amorphous 41.5P2O5-21.1Al2O3-37.4SiO2 (mol%)
functional: ML-r²SCAN
remark: a learned potential made the glass
ε(0): 4.39

amorphous 28.7In2O3-40.6ZnO-11.2Al2O3-19.6TiO2 (mol%)
functional: ML-r²SCAN
remark: a learned potential made the glass
ε(0): 15.5